Estimated by a model fitted to DFT

ML-predicted r2SCAN+rVV10 predicts that the orthorhombic BiTi8O7 (010)/hexagonal Ta2GaC (0001) interface has a separation work of 3.53 J/m2.
ML-predicted r2SCAN+rVV10 predicts that the α-Mg3Sb2 (0001)/orthorhombic Sn2S3 (001) interface has a separation work of 0.67 J/m2.
ML-predicted r2SCAN+rVV10 predicts that the cubic TiW (111) [bcc (111)]/hexagonal Sr (0001) interface has a separation work of 2.45 J/m2.
ML-predicted r2SCAN+rVV10 gives P21/m TaS3(10-1) on Pnma Ca2SiO4(100) (remark: this method failed a lab check: work of separation) a separation work of 0.47 J/m2.
ML-predicted r2SCAN+rVV10 predicts that the cubic RbI (110)/orthorhombic TlF3 (101) interface has a separation work of 0.77 J/m2.
ML-predicted r2SCAN+rVV10 predicts that the tetragonal YSi2 (001)/tetragonal PdHg (101) interface has a separation work of 2.22 J/m2.
ML-predicted r2SCAN+rVV10 gives the tetragonal CuAu (110)/orthorhombic Sb2Se3 (101) interface (remark: this method failed a lab check: work of separation) a separation work of 0.97 J/m2.
ML-predicted r2SCAN+rVV10 predicts that the CsCl-type TmTl (100)/β-K2SO4 (001) interface (remark: this method failed a lab check: work of separation) has a separation work of 0.71 J/m2.
ML-predicted r2SCAN+rVV10 gives the cubic HfN (100)/tetragonal NaMgAs (001) interface (remark: this method failed a lab check: work of separation) a separation work of 0.67 J/m2.
ML-predicted r2SCAN+rVV10 gives I4/mmm Sr4P2O(101) on Pnma LaRhO3(110) a separation work of 1.82 J/m2.
ML-predicted r2SCAN+rVV10 gives Cmcm CrB(111) on I4/mcm AgAuF4(110) (remark: this method failed a lab check: work of separation) a separation work of 1.36 J/m2.
ML-predicted r2SCAN+rVV10 predicts that the rhombohedral AlF3 (11-20)/orthorhombic ScAlO3 (100) interface has a separation work of 1.39 J/m2.